Surrogate-model predictions

With ML-estimated HSE, we obtain for the Li–Lu complex (LiHf–LuHf) in monoclinic hafnium dioxide [P2_1/c, monoclinic] (remark: shallow levels aren't counted) an ε(-2/-1) − Ev of 1.42 eV.